Surrogate-model predictions for materials that may not exist (not first-principles results)

Within ML-r2SCAN+rVV10, the HoTe (100) [Fm3̄m]/Cu (100) [Fm3̄m] interface is found to have a shortest distance across the interface of 2.6 angstrom.

R-3m NaScO2(0001) on Fd-3m Si(100) was studied in ML-r2SCAN+rVV10, where its shortest distance across the interface equals 3.0 angstrom.

Cmce FeSi2(110) on I4/mcm TiSb2(110) was studied in ML-r2SCAN+rVV10, where its shortest distance across the interface equals 2.4 angstrom.

Within ML-r2SCAN+rVV10, the Ru (101̄0) [P6₃/mmc]/Ir₄Si₅ (001) [P2₁/m] interface is found to have a shortest distance across the interface of 2.3 angstrom.

the Ru (101̄1) [P6₃/mmc]/KNbO₃ (010) [Amm2] interface was studied in ML-r2SCAN+rVV10, where its shortest distance across the interface equals 2.0 angstrom.

the TaAs₂ (201̄) [C2/m]/CuAl (112̄) [C2/m] interface was studied in ML-r2SCAN+rVV10, where its shortest distance across the interface equals 2.3 angstrom.

the MgAg (100) [Pm3̄m]/Ba₃In₂O₆ (001) [I4/mmm] interface was studied in ML-r2SCAN+rVV10, where its shortest distance across the interface equals 2.0 angstrom.

the PtCoO₂ (0001) [R3̄m]/Mg₃Nb₆O₁₁ (112̄0) [P3̄m1] interface was studied in ML-r2SCAN+rVV10, where its shortest distance across the interface equals 2.1 angstrom.

the InSb (100) [F4̄3m]/BiInO₃ (110) [Pna2₁] interface, fit 2 was studied in ML-r2SCAN+rVV10, where its shortest distance across the interface equals 2.1 angstrom.

Within ML-r2SCAN+rVV10, the CaMg₂As₂ (0001) [P3̄m1]/TaNi₃ (010) [Pmmn] interface is found to have a shortest distance across the interface of 2.4 angstrom.

Im-3m Li(110) on R-3m SnSb2Te4(0001) was studied in ML-r2SCAN+rVV10, where its shortest distance across the interface equals 2.6 angstrom.

the Y₃Ge₅ (011) [Fdd2]/Rh (100) [Fm3̄m] interface was studied in ML-r2SCAN+rVV10, where its shortest distance across the interface equals 2.4 angstrom.